K2P4S16Zn7 in Ibam | ML-DFT (r2SCAN) | electron band mass 1.64 m0
Bi3Ca2Rh4Sn in P-4m2 | ML-DFT (r2SCAN) | plasma frequency 3.59 eV